{"formula": "FeCoAuPt", "sg": "I-4m2", "xc": "ML-r2SCAN meta-GGA", "vm [km s⁻¹]": 2.35}
{"formula": "Ba(OH)2", "sg": "P-3m1", "xc": "ML-r²SCAN+rVV10 shifted to the HSE06 gap", "direct contribution to the absorption coefficient at 589 nm [per μm]": 0.0}
{"formula": "Mn3Cr3Sn2O16", "sg": "Cm, no. 8", "xc": "ML-r²SCAN+U", "calculated density [g/cm3]": 5.10}
{"formula": "Y2Au3Zn4Pt", "sg": "P-4m2", "xc": "ML-r2SCAN meta-GGA", "σ_abs/V for a small spherical nanoparticle in water at λ = 400–700 nm [μm²/μm³]": 27.9}
{"formula": "BeAlO(PO4)", "sg": "Pnma", "case": "at 300 K", "xc": "ML-r2SCAN meta-GGA", "frequency ω at which the normalized cumulative κL reaches 90% [cm-1]": 264}
{"formula": "HfRuAsP", "sg": "Cmcm, no. 63", "xc": "ML-r2SCAN meta-GGA", "ε2 at 1.5 eV excluding the intraband (Drude) term": 23.1}
{"formula": "NiCoP2S6", "sg": "C2, no. 5", "xc": "ML-HSE06 hybrid DFT", "estimated Eg^dir (with SOC) [eV]": 2.66}
{"formula": "Sc6ISe3", "sg": "P21/m, no. 11", "xc": "ML-r2SCAN meta-GGA", "Fermi-level density of states [per eV per atom]": 0.581}
{"formula": "Tl2Ti(BO3)2", "sg": "R-3m, no. 166", "xc": "ML-r²SCAN+rVV10", "Young's modulus [GPa]": 83}
{"formula": "Ir6MnSi2", "sg": "P-62m", "xc": "ML-r2SCAN meta-GGA", "density of states at the Fermi energy [per eV per atom]": 0.66}
{"formula": "LaZnGa2Al2", "sg": "P-3m1, no. 164", "xc": "ML-r2SCAN meta-GGA", "Debye temperature [K]": 302}
{"formula": "Sn2RuRh", "sg": "I-4m2, no. 119", "xc": "ML-r2SCAN meta-GGA", "vF,rms [×10⁵ m/s]": 5.40}